Neural-network predictions for real and hypothetical materials:

Calculations on Ca3(BO3)As in P63/mmc, #194 with ML-DFT (r2SCAN) yield an electron effective mass of 0.55 m0.
Calculations on amorphous Nb2O5-SiO2 (45 mol% SiO2, balance Nb2O5) with ML-r2SCAN with HSE06's shift (remark: a learned potential made the glass; this method failed a lab check) yield a predicted optical band gap E_g from the Tauc plot of 4.34 eV.
With ML-DFT (r2SCAN), we obtain for amorphous Ta70Si30 oxynitride with 8% N (remark: a learned potential made the glass) an energy of formation per atom of -2.74 eV per atom.
Calculations on Cl_{Se} in RbAgSe4 in P212121, #19 with ML-DD-RSH-CAM (remark: further charges may be stable) yield a (+/0) thermodynamic transition level above the valence band edge of 0.74 eV.